Machine-learning estimates, not calculations

## film of tetragonal GeO$_{2}$(100) on orthorhombic perovskite BaTiO$_{3}$(100)
ML-r2SCAN+rVV10 results
work of separation: 1.03 J/m²

## film of ScPt(110) on AgTcO$_{4}$(112)
ML-r2SCAN+rVV10 results
remark: this method failed a lab check: work of separation
work of separation: 2.88 J/m²